Approximate values from a learned model for materials that may not exist

| Crystal | Space group | Functional | Formation energy [eV/atom] |
|---|---|---|---|
| KCl (potassium chloride) | Fm3̄m | ML-r2SCAN+rVV10 | -2.30 |
| InLi₄S₈Sc₃ | R3̄m | ML-r2SCAN | -1.76 |
| ErFe₁₄Mg₇Ni₂P₁₆ | P4/mmm | ML-r2SCAN | -0.55 |
| Ag₂ScTe₄ | Fd3̄m | ML-r2SCAN+rVV10 | -0.41 |